{"compound": "SrCrO4", "space_group": "I4_1/amd", "system": "(1 1 0) surface plane", "method": "ML-DFT (r2SCAN)", "energy of filled surface states above the top of the valence band [eV]": 0.28}